According to ML-r2SCAN meta-GGA, Ga2BP3O12 in P63/m has a vibrational free energy at 298 K of 84 meV per atom.
According to ML-r2SCAN meta-GGA, Rh9Ga12Al2Mn3Pa in P4/mmm has a C66 of 68.9 GPa.
According to ML-r2SCAN shifted to the HSE06 gap, KNbP2O8 in P-3 has an index of refraction at 589 nm for light polarized perpendicular to the c-axis of 1.77.
According to ML-r2SCAN meta-GGA, AuLaGe3 in I4mm has a reflectance at a wavelength of 450 nm of 59.5 %.